A fitted model's guesses for known or invented materials (not calculations):

When a-Hf–Ge–Al–O–N (26.6 at.% Hf, 6 at.% Ge, 2.8 at.% Al, 54.2 at.% O and 10.3 at.% N) is calculated with ML-r2SCAN+rVV10 (remark: a learned potential made the glass), the volumetric mass density is 8.43 g/cm³.
We ran ML-r2SCAN+rVV10 on a-Hf–Lu–O–N (20.8 at.% Hf, 17 at.% Lu, 52.2 at.% O and 9.9 at.% N) (remark: a learned potential made the glass) and found that its volumetric mass density is 9.58 g/cm³.
When a-Ba34.7Al12.2O53.1 is calculated with ML-r2SCAN+rVV10 (remark: a learned potential made the glass), the volumetric mass density is 5.13 g/cm³.
We ran ML-r²SCAN on MnBC amorphous alloy (atomic ratio Mn:B:C = 69:20:11) (remark: a learned potential made the glass) and found that its volumetric mass density is 6.09 g/cm³.
When amorphous Ni64Ti36 oxide is calculated with ML-r2SCAN+rVV10 (remark: a learned potential made the glass), the volumetric mass density is 4.90 g/cm³.
When a-Si–Al–O–N (19.3 at.% Si, 17.8 at.% Al, 58.6 at.% O and 4.4 at.% N) is calculated with ML-r2SCAN+rVV10 (remark: a learned potential made the glass), the volumetric mass density is 2.66 g/cm³.
We ran ML-r2SCAN+rVV10 on a-Mg43.4P3.8O52.8 (remark: a learned potential made the glass) and found that its volumetric mass density is 2.94 g/cm³.
We ran ML-r²SCAN on amorphous Ta24Si33Zr24Ti19 (remark: a learned potential made the glass) and found that its volumetric mass density is 7.85 g/cm³.
When a-Bi23.6La11.6Nb3.5O61.4 is calculated with ML-r2SCAN+rVV10 (remark: a learned potential made the glass), the volumetric mass density is 7.31 g/cm³.
When amorphous Si33Ge8Se59 is calculated with ML-r2SCAN+rVV10 (remark: a learned potential made the glass), the volumetric mass density is 3.45 g/cm³.
We ran ML-r2SCAN+rVV10 on amorphous Nb82Al9Si9 oxide (remark: a learned potential made the glass) and found that its volumetric mass density is 3.91 g/cm³.
When amorphous As33Pb11Te56 is calculated with ML-r2SCAN+rVV10 (remark: a learned potential made the glass), the volumetric mass density is 5.71 g/cm³.
We ran ML-r2SCAN+rVV10 on a-Zr26.9Nb5.5O67.6 (remark: a learned potential made the glass) and found that its volumetric mass density is 5.41 g/cm³.
When a-Al13.6W9.7Si9.1O67.6 is calculated with ML-r2SCAN+rVV10 (remark: a learned potential made the glass), the volumetric mass density is 3.85 g/cm³.
When amorphous Hf49W35Ge8Ti8 oxide is calculated with ML-r2SCAN+rVV10 (remark: a learned potential made the glass), the volumetric mass density is 6.85 g/cm³.
When a-Si–Ca–B–O–N (16.7 at.% Si, 15.4 at.% Ca, 11.8 at.% B, 35.4 at.% O and 20.8 at.% N) is calculated with ML-r2SCAN+rVV10 (remark: a learned potential made the glass), the volumetric mass density is 2.68 g/cm³.